ML-r2SCAN with HSE06 band edges predicts that Zr2Rh on SiGe(001) (remark: this method failed a lab check) has an n-type barrier height of 0.48 eV.
ML-HSE06 + spin-orbit coupling gives ZnS/Al0.5Ga0.5P on Al0.3125Ga0.6875P(110) (remark: this method failed a lab check) a ΔE_v (ZnS relative to Al₀.₅Ga₀.₅P) of -0.90 eV.
ML-r2SCAN+rVV10 predicts that Ba2Zr3O10 (space group C2/m) has a predicted VBM–CBM gap of 3.15 eV.
ML-r2SCAN meta-GGA predicts that an YCu₄Cr₈(110) slab (space group I4/mmm, tetragonal) has a workfunction of 3.91 eV.
ML-r2SCAN meta-GGA predicts that La2BiV3O12 (space group P-1) (at 300 K) has a κ_L (isotopically pure) of 1.46 W m-1 K-1.
ML-r2SCAN meta-GGA predicts that In₂Ag₆BAsPd₆Pt₂ (space group R-3, rhombohedral) has a ħω_p of 4.05 eV.
ML-r2SCAN meta-GGA gives the (201) surface of Ti6ZnSb (space group Pm-3) a workfunction of 3.84 eV.
ML-DD-RSH-CAM predicts that antisite selenium on the zinc sublattice in ZnBe₂Se₃ (space group Fdd2, orthorhombic) (remark: further charges may be stable) has a donor level (+1/0) above E_v of 0.94 eV.
ML-r2SCAN meta-GGA gives amorphous Ge28Se45Te27 (remark: a learned potential made the glass) a DC dielectric constant of 12.3.
ML-HSE06 hybrid DFT gives Eu₂TeBr₂ (space group Pm, monoclinic) a predicted VBM–CBM gap of 2.13 eV.
ML-r2SCAN meta-GGA predicts that amorphous Si74Al21Ru5 oxynitride with 6% N (remark: a learned potential made the glass) has a ΔE_f of -2.76 eV atom⁻¹.
ML-r2SCAN+rVV10 with HSE06 band edges gives the zirconium silicon sulfide–1L zirconium nitride chloride interface (remark: this method failed a lab check) an n-type barrier height of 0.34 eV.